Machine-learning estimates for real and hypothetical materials

tetragonal Ta3B2 (100) contact to cubic C (110) | ML-r2SCAN+rVV10 with HSE06 band edges (remark: this method failed a lab check) | Ec − EF at the interface: 4.23 eV
hexagonal AuSn (10-10) contact to orthorhombic CuSbS2 (001) | ML-r2SCAN+rVV10 with HSE06 band edges (remark: this method failed a lab check) | Ec − EF at the interface: 0.54 eV